Machine-learning estimates, not calculations

| formula | functional | remark | result |
|---|---|---|---|
| P63/mmc Cd(10-11) on P4/mbm V3B2(100) | surrogate r²SCAN+rVV10 | - | work per unit area to separate the interface into two free surfaces 2.67 J m⁻² |
| TaSe3(001) (P2_1/m) covered by LaSn3(110) (Pm-3m) | surrogate r²SCAN+rVV10 | - | work per unit area to separate the interface into two free surfaces 1.11 J m⁻² |
| Cs2HgO2(110) (I4/mmm) covered by Hf5Te4(110) (I4/m) | surrogate r²SCAN+rVV10 | this method failed a lab check: work of separation | work per unit area to separate the interface into two free surfaces 1.2 J m⁻² |
| Cmce FeSi2(110) on Pna21 ZnCl2(100) | surrogate r²SCAN+rVV10 | - | work per unit area to separate the interface into two free surfaces 0.91 J m⁻² |
| Ge(110) (Fd-3m) covered by Ti3AlC(100) (Pm-3m) | surrogate r²SCAN+rVV10 | this method failed a lab check: work of separation | work per unit area to separate the interface into two free surfaces 2.49 J m⁻² |
| ScS(100) (Fm-3m) covered by TiSi(001) (Pnma) | surrogate r²SCAN+rVV10 | - | work per unit area to separate the interface into two free surfaces 1.36 J m⁻² |
| Ba3GeO(010) (Pnma) covered by WC(10-11) (P-6m2) | surrogate r²SCAN+rVV10 | this method failed a lab check: work of separation | work per unit area to separate the interface into two free surfaces 1.44 J m⁻² |
| I4/mcm Ir3Si(001) on Fm-3m BaF2(111) | surrogate r²SCAN+rVV10 | this method failed a lab check: work of separation | work per unit area to separate the interface into two free surfaces 0.66 J m⁻² |
| ZrS(001) (P4/nmm) covered by WSi2(001) (I4/mmm) | surrogate r²SCAN+rVV10 | - | work per unit area to separate the interface into two free surfaces 1.61 J m⁻² |
| Na2PtO2(010) (Immm) covered by NbAu2(10-11) (P6/mmm) | surrogate r²SCAN+rVV10 | this method failed a lab check: work of separation | work per unit area to separate the interface into two free surfaces 1.53 J m⁻² |
| AgScO2(0001) (R-3m) covered by CdP2(100) (Pna2_1) | surrogate r²SCAN+rVV10 | - | work per unit area to separate the interface into two free surfaces 1.71 J m⁻² |
| Cu2ZnSiS4(010) (Pmn2_1) covered by CdCN2(11-20) (R-3m) | surrogate r²SCAN+rVV10 | - | work per unit area to separate the interface into two free surfaces 0.5 J m⁻² |
| Y2BiO2(103) (I4/mmm) covered by YbIn(110) (Pm-3m) | surrogate r²SCAN+rVV10 | - | work per unit area to separate the interface into two free surfaces 1.33 J m⁻² |
| Cu(001) coating on B-ended YB2(0001) | surrogate r²SCAN+rVV10 | this method has passed no lab check, and failed one on pairs that react | reversible work per unit area to separate the interface into two free surfaces 4.48 J m⁻² |
| CsCl(110) (Pm-3m) covered by Au(100) (Fm-3m) | surrogate r²SCAN+rVV10 | this method failed a lab check: work of separation | work per unit area to separate the interface into two free surfaces 0.46 J m⁻² |
| Ta2Ni(101) (I4/mcm) covered by TiB(101) (Pnma) | surrogate r²SCAN+rVV10 | - | work per unit area to separate the interface into two free surfaces 5.2 J m⁻² |
| NbAs(101) (I4_1md) covered by Ni5Ge3(110) (C2) | surrogate r²SCAN+rVV10 | - | work per unit area to separate the interface into two free surfaces 2.87 J m⁻² |
| Be(0001) coating on Al-ended Nb2AlC(0001) | surrogate r²SCAN+rVV10 | this method has passed no lab check, and failed one on pairs that react | reversible work per unit area to separate the interface into two free surfaces 2.75 J m⁻² |
| V2AlC(0001) (P6_3/mmc) covered by NbAs(001) (I4_1md) | surrogate r²SCAN+rVV10 | - | work per unit area to separate the interface into two free surfaces 4.83 J m⁻² |
| ThRh3(111) (Pm-3m) covered by TiAlN2(001) (P4/mmm) [rock salt (100)] | surrogate r²SCAN+rVV10 | - | work per unit area to separate the interface into two free surfaces 2.92 J m⁻² |
| InGaAs2(100) (P-4m2) [zincblende (110)] covered by V3B2(100) (P4/mbm) | surrogate r²SCAN+rVV10 | this method failed a lab check: work of separation | work per unit area to separate the interface into two free surfaces 3.03 J m⁻² |
| Cu2HgGeS4(001) (I-42m) covered by Pb(100) (Fm-3m) | surrogate r²SCAN+rVV10 | this method failed a lab check: work of separation | work per unit area to separate the interface into two free surfaces 0.55 J m⁻² |
| Te2O5(10-1) (P2_1) covered by GaF3(0001) (R-3c) | surrogate r²SCAN+rVV10 | - | work per unit area to separate the interface into two free surfaces 1.15 J m⁻² |
| Sb2TeSe2(0001) (R3m) covered by NaBr(100) (Fm-3m) | surrogate r²SCAN+rVV10 | - | work per unit area to separate the interface into two free surfaces 0.22 J m⁻² |
| Fm-3m ScSb(100) on I4/mmm TaNi2(001) | surrogate r²SCAN+rVV10 | - | work per unit area to separate the interface into two free surfaces 2.58 J m⁻² |
| NbSe2(0001) (P6_3/mmc) covered by Ti8C5(01-15) (R-3m) | surrogate r²SCAN+rVV10 | - | work per unit area to separate the interface into two free surfaces 2.01 J m⁻² |
| GeTe(110) (Fm-3m) covered by Cu2ZnGeSe4(001) (I-42m) | surrogate r²SCAN+rVV10 | - | work per unit area to separate the interface into two free surfaces 0.48 J m⁻² |
| ZnGa2S4(100) (I-4) covered by AlTi4N3(0001) (P6_3/mmc) | surrogate r²SCAN+rVV10 | this method failed a lab check: work of separation | work per unit area to separate the interface into two free surfaces 2.56 J m⁻² |
| P63/mmc Co(10-10) on I4/mmm Bi2O2Se(112) | surrogate r²SCAN+rVV10 | this method failed a lab check: work of separation | work per unit area to separate the interface into two free surfaces 1.57 J m⁻² |
| InGaP2(112) (P-4m2) [zincblende (110)] covered by TiB2(0001) (P6/mmm) | surrogate r²SCAN+rVV10 | this method failed a lab check: work of separation | work per unit area to separate the interface into two free surfaces 3.33 J m⁻² |
| Ba2OTe(001) (P4/nmm) covered by Ba2HfS4(001) (I4/mmm) | surrogate r²SCAN+rVV10 | - | work per unit area to separate the interface into two free surfaces 0.76 J m⁻² |
| P-62m Yb3Si5(10-11) on P63mc CdSe(11-20) | surrogate r²SCAN+rVV10 | this method failed a lab check: work of separation | work per unit area to separate the interface into two free surfaces 1.21 J m⁻² |